{"formula": "Ba2SnTe4", "sg": "Pbam", "xc": "ML-r2SCAN+rVV10", "states at Fermi level with spin-orbit coupling [per eV per atom]": 0.19}